# Learned estimates of DFT results for real and hypothetical materials (not first-principles results)

Crystal	Symmetry	System	Method	Remark	Result
amorphous Ge0.64Hf0.26In0.1O1.95	-	-	ML-r²SCAN with HSE06's shift	a learned potential made the glass; this method failed a lab check	predicted optical gap E_opt from Tauc extrapolation 4.5 eV
InP/Al0.5Ga0.5As0.4375Sb0.5625 heterojunction, (001) orientation, at the in-plane lattice constant of In0.6875Ga0.3125As	-	-	ML-HSE06 + SOC	this method failed a lab check	ΔEc (second layer relative to the first layer) 0.7 eV
TiSi2 (010) [Cmcm]/cubic SiC2N4 (111) contact	-	-	ML-r²SCAN+rVV10 with HSE06 band edges	this method failed a lab check	n-type barrier height 2.4 eV
TiNb2W15C18	Imm2	(001) surface	ML-r2SCAN	-	work function 4.3 eV